Output of a DFT surrogate for possibly hypothetical materials (not simulated directly)

When the CdZnTe<sub>2</sub>(001)/YC<sub>2</sub> interface is calculated with ML-r²SCAN, the interface energy E<sub>int</sub> is -0.53 J/m2.
When orthorhombic Cs<sub>2</sub>CrO<sub>4</sub> (cesium chromate) (Cmc2<sub>1</sub>, #36) is calculated with ML-r²SCAN, the shear modulus is 9.2 GPa.